Estimates, from a fitted model

Columns: ML-estimated work function [electronvolts]; ML-estimated highest phonon frequency [cm⁻¹]
La0.6Ca2.4Fe2O7 is 4.7 660
Na$_{7}$P$_{3}$S$_{11}$ is 4.6 600
NaZn$_{2}$AlSe$_{4}$ is 5.0 370
Ti$_{0.02}$Nb$_{0.98}$ is 4.3 220
TlBi$_{0.52}$Sb$_{0.48}$Te$_{2}$ is 4.8 110
Co2.34Zn0.66O4 is 5.6 680
C$_{0.8}$Ge$_{0.2}$ [Fd-3m, No. 227] is 5.3 1100
NdSe$_{3}$ [P2$_{1}$/m, No. 11] is 5.0 230
Ti$_{3}$As$_{4}$ is 4.6 320
La$_{1.55}$Sr$_{1.45}$Mn$_{2}$O$_{7}$ is 3.9 640
PbSb$_{2}$S$_{4}$ [R-3m, No. 166] is 5.0 320
CuSi$_{2}$ is 4.9 430
AlTa$_{4}$S$_{8}$ is 5.0 490
La$_{0.07}$Cu$_{6}$Mo$_{0.93}$ is 4.5 280
IrCa2 is 2.7 220
Pr$_{0.21}$Ca$_{0.79}$B$_{6}$ is 2.7 1300
CsCo$_{2}$As$_{2}$ is 1.6 310
CsBi$_{0.2}$Sb$_{0.8}$Te$_{2}$ is 4.1 170
La$_{0.23}$Sr$_{0.77}$B$_{6}$ [Pm-3m, No. 221] is 2.6 1200